Chapter 3 focuses on Rb2SeI6 (Fm-3m), with an ML-estimated unit-cell parameter a of 11.4 Å.
Exercise 4. Use the fact that the ML-estimated lattice constant a of AgYbAs (P63mc) is 0.4260 nm.
P2₁3 SrPPt exhibits an ML-estimated lattice constant a of 5.511 ångströms.
The ML-estimated lattice constant a of DyInPd (space group P-62m) is 7.5 Å (room temperature).